Estimated by a model fitted to DFT

With surrogate r²SCAN+rVV10, we obtain for Na₃PaF₈(110) covered by Bi₂Ir₂O₇(110) (remark: this method failed a lab check: work of separation) an interfacial work of separation of 0.64 J/m².
Calculations on Y₂GeO₅(101̄) covered by BaHI(001) with surrogate r²SCAN+rVV10 yield an interfacial work of separation of 0.44 J/m².
Calculations on P63/mmc Tc(0001) on P-6m2 TaN(10-10) with surrogate r²SCAN+rVV10 yield an interfacial work of separation of 3.28 J/m².
Calculations on TbTe(100) covered by YbHg(111) with surrogate r²SCAN+rVV10 yield an interfacial work of separation of 1.18 J/m².
Calculations on La₂Hf₂O₇(110) covered by LaZn(110) with surrogate r²SCAN+rVV10 (remark: this method failed a lab check: work of separation) yield an interfacial work of separation of 1.21 J/m².
Calculations on P43212 ZnP2(001) on P-3m1 Hf2N2S(01-11) with surrogate r²SCAN+rVV10 yield an interfacial work of separation of 0.64 J/m².
Calculations on CoO(100) covered by Ag₃PO₄(100) with surrogate r²SCAN+rVV10 yield an interfacial work of separation of 1.18 J/m².
With surrogate r²SCAN+rVV10, we obtain for SrO₂(001) covered by SrSnO₃(010) an interfacial work of separation of 0.71 J/m².
Calculations on Si(111) covered by PtAl(111) with surrogate r²SCAN+rVV10 (remark: this method failed a lab check: work of separation) yield an interfacial work of separation of 3.66 J/m².
With surrogate r²SCAN+rVV10, we obtain for HoTl(100) covered by ZrGe(010) an interfacial work of separation of 2.7 J/m².
With surrogate r²SCAN+rVV10, we obtain for LuNbO₄(110) covered by KBr(110) an interfacial work of separation of 0.79 J/m².
Calculations on FeAl₃Si₂(100) covered by HfB₂(101̄1) with surrogate r²SCAN+rVV10 yield an interfacial work of separation of 2.78 J/m².
With surrogate r²SCAN+rVV10, we obtain for GeSb₂Te₄(0001) covered by AgGaTe₂(101) an interfacial work of separation of 0.21 J/m².
With surrogate r²SCAN+rVV10, we obtain for ZnF₂(100) covered by MnF₂(100) an interfacial work of separation of 1.5 J/m².
Calculations on P42/nmc Nb4O5(201) on Pmmn CuTe(001) with surrogate r²SCAN+rVV10 yield an interfacial work of separation of 0.86 J/m².
Calculations on K₂Se₃(110) covered by hexagonal Si₃N₄(0001) with surrogate r²SCAN+rVV10 yield an interfacial work of separation of 1.14 J/m².
Calculations on Pnma BaCu2S2(100) on P4/nmm LaOF(101) with surrogate r²SCAN+rVV10 yield an interfacial work of separation of 0.93 J/m².
With surrogate r²SCAN+rVV10, we obtain for I4/mcm Ba3SiO5(001) on P-421m AgYTe2(001) an interfacial work of separation of 1.26 J/m².
With surrogate r²SCAN+rVV10, we obtain for Im-3m Fe(110) on Pnma LaLuO3(100) (remark: this method failed a lab check: work of separation) an interfacial work of separation of 1.74 J/m².
With surrogate r²SCAN+rVV10, we obtain for ZrSiO₄(100) covered by Co₂MnSi(111) (remark: this method failed a lab check: work of separation) an interfacial work of separation of 1.35 J/m².
Calculations on Sb₂Te₃(0001) covered by NaAlF₄(010) with surrogate r²SCAN+rVV10 yield an interfacial work of separation of 0.22 J/m².
Calculations on the Pb(111)–SiO₂(111) (α-cristobalite type) interface with surrogate r²SCAN+rVV10 (remark: this method failed a lab check: a work of adhesion's change between two substrates) yield an interfacial work of separation of 0.4 J/m².
Calculations on Mg(101̄1) covered by WSi₂(101) with surrogate r²SCAN+rVV10 yield an interfacial work of separation of 2.18 J/m².
Calculations on CoPt(001) covered by Pt(110) with surrogate r²SCAN+rVV10 yield an interfacial work of separation of 4.96 J/m².